| compound | theory | remark | work of separation [J/m²] |
|---|---|---|---|
| double-layer NbIrBr4 | ML-r2SCAN+rVV10 | this method failed a lab check | 0.24 |
| double-layer TaZrTe3 | ML-r2SCAN+rVV10 | this method failed a lab check | 0.36 |
| double-layer IrNiTe4 | ML-r2SCAN+rVV10 | this method failed a lab check | 0.75 |
| double-layer FeC2P2S2 | ML-r2SCAN+rVV10 | this method failed a lab check | 0.31 |
| double-layer PdSeO3 | ML-r2SCAN+rVV10 | this method failed a lab check | 0.41 |
| double-layer SiTe2 | ML-r2SCAN+rVV10 | this method failed a lab check | 0.30 |
| double-layer VS2Cl2 | ML-r2SCAN+rVV10 | this method failed a lab check | 0.22 |
| double-layer CaSe | ML-r2SCAN+rVV10 | this method failed a lab check | 0.30 |
| bilayer ThNBr | ML-r2SCAN+rVV10 | this method failed a lab check | 0.37 |
| double-layer GeBi | ML-r2SCAN+rVV10 | this method failed a lab check | 0.36 |
| double-layer KGeSe3 | ML-r2SCAN+rVV10 | this method failed a lab check | 0.25 |
| double-layer TaNiTe2 | ML-r2SCAN+rVV10 | this method failed a lab check | 0.37 |